ML-r2SCAN gives orthorhombic AlLaSr [Cmcm] an elastic constant (C12) of 12 GPa. ML-r2SCAN gives rhombohedral AlCa3B6O [R3m] a volume of 12.0 Å³/atom. ML-r2SCAN predicts that orthorhombic ZnMnNaO5 [Cmc21] has a largest atomic moment of 1.70 μB. ML-r²SCAN shifted to the HSE06 gap gives tetragonal Mo4ThAg4O16 [I41/a] an onset of direct absorption at 1 per μm of 3.82 eV. ML-r2SCAN predicts that hexagonal Mn6Er5NdSi4Ge6 [P6/mmm] has a rms Fermi velocity of 2.29 ×10⁵ m/s. ML-r2SCAN predicts that trigonal SnNb2Ge5O15 [P-31m] (at 300 K) has a median lifetime (heat carriers) of 6.6 ps. ML-r²SCAN+rVV10 predicts that tetragonal In2Cu3 [I4/mmm] has a volume of 15.6 Å³/atom. ML-r2SCAN predicts that monoclinic PuSrBr6 [C2/m] has a r2SCAN gap without the coupling of 0.98 eV. ML-r2SCAN gives Ba4Ag3Sn [Pmm2] a lowest plasmon of 8.1 eV. ML-r2SCAN gives cubic BScPd4Zn2 [Pm-3m] a reflectance (dip in reflectance) of 38.6 %. ML-r²SCAN with independent particles and HSE06's gap predicts that orthorhombic Ti3Mg6CaO13 [Pnma] has a Abbe number of 33.7. ML-r²SCAN+rVV10 with HSE06 band edges predicts that a P63/mmc Ti(10-10)/P63/mmc InSe(0001) Schottky contact, lattice match 2 (remark: this method failed a lab check) has a hole barrier of 0.38 eV.